Estimates from a network trained on simulations for real and hypothetical materials (not first-principles results):

With ML-HSE06, we obtain for monoclinic RuBi2O6 in Cm a predicted band gap of 1.0 eV.
With ML-HSE06, we obtain for La8InSn3Pt4 in P63/mmc a predicted band gap of 0.0 eV.
With ML-GW (G0W0@HSE06), we obtain for monoclinic LaSbOTe2 in P21/m a predicted band gap of 0.8 eV.
With ML-HSE06, we obtain for Y4SnGeBr2Cl2 in P1 a predicted band gap of 0.1 eV.
Calculations on ZrSi2N4 in P-1 with ML-HSE06 yield a predicted band gap of 2.9 eV.
Calculations on orthorhombic InBa2RbTe4 in Pnma with ML-HSE06 yield a predicted band gap of 2.3 eV.
Calculations on triclinic GaZr3Sm3N8 in P-1 with ML-HSE06 (remark: 4f levels left out) yield a predicted band gap of 1.4 eV.
With ML-HSE06, we obtain for Ca3Al2Si3O12 in Ia-3d a predicted band gap of 7.1 eV.
With ML-evGW0, we obtain for orthorhombic Ag3In3Zn4Mg2S12 in Pmn21 a predicted band gap of 2.7 eV.
Calculations on monoclinic La6Sb2PSe3 in C2/m with ML-HSE06 yield a predicted band gap of 0.0 eV.
With ML-HSE06, we obtain for monoclinic LaO(HCO3) in Pc a predicted band gap of 6.5 eV.
With ML-HSE06, we obtain for triclinic Nb2Na2SiGeO10 in P-1 a predicted band gap of 4.8 eV.
With ML-HSE06, we obtain for monoclinic SbH17C19N2OF10 in P21/c a predicted band gap of 4.0 eV.
With ML-HSE06, we obtain for tetragonal Nb5HfGe6Sb5Te in P4mm a predicted band gap of 0.0 eV.
With ML-HSE06, we obtain for Hg3Se2S in C2 a predicted band gap of 1.8 eV.
With ML-HSE06, we obtain for KMg5V5O15 in Cmm2 a predicted band gap of 2.6 eV.
With ML-HSE06, we obtain for orthorhombic IrInSrO5 in Pmma a predicted band gap of 1.1 eV.
Calculations on Zr2U3Br5Cl5 in P31m with ML-HSE06 yield a predicted band gap of 0.6 eV.
Calculations on TiZnAg2Pb3Au2 in P4/nmm with ML-HSE06 yield a predicted band gap of 0.0 eV.
With ML-HSE06, we obtain for monoclinic SnRb3Cl6 in C2/c a predicted band gap of 1.3 eV.
With ML-HSE06, we obtain for monoclinic LiK2BS3 in C2 a predicted band gap of 3.9 eV.
With ML-HSE06, we obtain for orthorhombic SnZr3O8 in Pmn21 a predicted band gap of 4.7 eV.
Calculations on hexagonal ordered Sr0.5Ca0.5S in P63/mmc with ML-HSE06 yield a predicted band gap of 3.4 eV.
With ML-HSE06, we obtain for orthorhombic LuS2H in Cmc21 a predicted band gap of 3.0 eV.
With ML-HSEsol, we obtain for BeAl3GeN5 in Cmc21 a predicted band gap of 5.0 eV.
Calculations on monoclinic FeMgF5 in P21/c with ML-HSE06 yield a predicted band gap of 5.1 eV.
With ML-HSE06, we obtain for monoclinic C6H4Cl3N in P21 a predicted band gap of 4.6 eV.
Calculations on monoclinic AlNb3Na2O10 in P21/m with ML-HSE06 yield a predicted band gap of 4.0 eV.
With ML-DD-r2SCANH with spin-orbit coupling, we obtain for Ge2Se3 in P-1 a predicted band gap of 2.5 eV.
With ML-HSE06, we obtain for hexagonal MoNi5Te12 in P-62m a predicted band gap of 0.0 eV.
With ML-HSE06, we obtain for MgCoSi2O6 in P2/c a predicted band gap of 4.7 eV.
With ML-HSE06, we obtain for triclinic C12H14Br4N4O2Sn in P-1 a predicted band gap of 3.0 eV.